Approximate values from a learned model for real and hypothetical materials.

Calculations on Th(100)/cubic C(110), lattice match 2 with ML-r2SCAN+rVV10 with HSE06 band edges (remark: this method failed a lab check) yield an electron barrier of 4.28 eV.
With ML-DFT-r2SCAN, we obtain for H28C3S4N4O9 (C2) an electronic permittivity of 2.54.
Calculations on a (151)-oriented Ag2 Rh5 surface (Cmmm, No. 65) with ML-DFT-r2SCAN yield a work function of 4.73 eV.
With ML-r2SCAN+rVV10 with HSE06 band edges, we obtain for carbon incorporated on the phosphorus sublattice in Cu1 In3 P2 Te2 (P-4m2, No. 115) (remark: further charges may be stable) a transition level above valence band (0/-1) of 0.01 eV.
Calculations on the interface between NbFe and amorphous SiO2 with ML-DFT-r2SCAN (remark: a learned potential made the glass) yield a unrelaxed work of separation of 2.04 J/m².
With ML-r2SCAN with hybrid band edges, we obtain for the GaN–amorphous Ga0.8Sc0.2Se1.09N0.27 interface (remark: a learned potential made the glass; this method failed a lab check) an electron barrier of 0.85 eV.
With ML-r2SCAN+rVV10, we obtain for amorphous Nb66Ta23Hf11 oxide (remark: a learned potential made the glass) a formation energy of -2.97 eV/atom.
With ML-r2SCAN with HSE06 band edges, we obtain for interstitial H in Li2ZnNi3O8 (P213) (remark: further charges may be stable) a transition level above valence band (0/-1) of 2.48 eV.
Calculations on the (100) face of schreibersite (Fe3P) with ML-RPBE yield an adsorption energy of O by RPBE of -0.28 eV.
With ML-DFT-r2SCAN, we obtain for a dilute Au dopant in Mn (P63/mmc, No. 194) a heat of solution from its element of -0.24 eV.
Calculations on Fe3Al2Ge (Cmmm) with ML-DFT-PBEsol yield a resistivity at 300 K of 35.5 μΩ cm.
Calculations on a (001)-oriented C4H9N3O6 surface (P1, No. 1) with ML-r2SCAN+rVV10 yield an ionization potential of 6.28 eV.